Predictions of a model fitted to DFT for real and hypothetical materials (not first-principles results):

* amorphous As17Si24Se42S17: ML-r2SCAN+D3 (remark: a learned potential made the glass) predicted bandgap energy with band tails omitted 2.2 eV
* monoclinic Al2Te5 (C2/m, #12), phosphorus substituting for tellurium (P_{Te}), in the growth that favours it most: ML-r2SCAN+rVV10 with HSE06 band edges (remark: further charges may be stable) defect formation energy E^f for a mid-gap Fermi level 0.6 eV
* Y2BiO2(101) [I4/mmm] on ScCu(110) [Fd-3m]: ML-r2SCAN+rVV10 (remark: this method failed a lab check) work of separation W_sep 1.9 J/m^2
* tetragonal Mn7AgPd49Pt7 (P4/mmm, #123): ML-DFT-r2SCAN (remark: without LO-TO splitting) highest phonon wavenumber at q = 0 (without LO–TO splitting) 232 cm⁻¹